Machine-learned estimates follow: all values approximate what the named method would give, and none is a calculation or measurement. Some random noise has been added.

The ML-predicted DFT-HSE06 number for the defect-pair binding energy (all species neutral, positive for attraction) of an extra sodium atom on the monolayer next to a single zinc atom replacing W in WSe2 monolayer is 1.9 eV.
Note on the defect in diamond cubic Si (Fd-3m) made by adding the Al_i defect to a single Ge4V defect: sequential binding energy (energy with which the preformed neutral cluster holds one further neutral interstitial) with ML-predicted DFT-HSE06 is 5.50 eV.
Applied to a pair made of La at a substitutional site and a Hf interstitial in diamond-cubic Ge, ML-predicted DFT-HSE06 gives the E_bind (energy released on pairing) for neutral pair from neutral constituents as 2.0 eV.
Here the overall cluster binding energy (all species neutral, positive when more stable than the fully separated parts) for a dopant-vacancy complex of composition SBV in diamond-cubic Ge (Fd-3m) is given by ML-predicted DFT-HSE06 as 2.6 eV.
Going by ML-predicted r2SCAN+rVV10, the relaxed separation energy per unit area for Pt(001) deposited over fluorine impurities at 5.9e14 cm⁻² on IrO2(100) (remark: this method has passed no lab check, and failed one on pairs that react) should be about 2.0 J/m².
The ML-predicted DFT-r2SCAN result for the best-site segregation energy of bismuth occupying one Si site at the ZrGe2/Si(001) interface (remark: an idealized interface) is about -0.66 eV.
We report the ML-predicted r2SCAN+rVV10 relaxed work of separation (cost per unit area of detaching the film, with the impurity on the more favourable face) for Pd(001) in contact with Li3PO4(010) across an interface containing nitrogen at 2.3 atoms per nm² (remark: this method failed a lab check: a work of adhesion's change between two substrates) as 0.8 J/m².
For the binding energy of the complex (positive = bound) for neutral pair from neutral constituents for a nearest-neighbor S_O–H_i pair in rutile titanium dioxide (#136), the ML-predicted DFT-HSE06 value is about 0.20 eV.
The short answer is that the ML-predicted DFT-r2SCAN relaxed adhesion energy (work per area to split the interface, minimized over which surface keeps the impurity) for an overlayer of Au(111) on TaSi2(10-11) with a sheet density of 1.8e14 carbon atoms per cm² at the buried interface (remark: not checked against measurements) is 1.72 J/m².
For a system consisting of a nearest-neighbor Sc_i–La_Ge pair in zinc-blende Si0.5Ge0.5 (chemically ordered alloy), the ML-predicted DFT-HSE06 pair binding energy (neutral pair from neutral constituents, positive if bound) is 2.59 eV.
